Values estimated by a neural network

crystal	symmetry	case	method	remark	result
β-Al1.5Ga0.5O3/β-AlGaO3 heterojunction grown on β-Al0.5Ga1.5O3(001)	-	-	an ML model of a dielectric-dependent hybrid+SOC	this method failed a lab check	conduction band offset (β-AlGaO3 relative to β-Al1.5Ga0.5O3) -0.4 eV
GaNi4Ba2Te3	P-4m2	-	ML-r2SCAN meta-GGA	-	ω_p 3.1 eV
LiNbCl6	P-31m	-	ML-r2SCAN+rVV10	-	effective mass of holes 2.8 m_e
YIn3O6	R-3	Y self-interstitial, growth conditions giving the lowest defect formation energy	ML-r2SCAN with HSE06 band edges	further charges may be stable	defect formation enthalpy with the Fermi energy at midgap 0.8 eV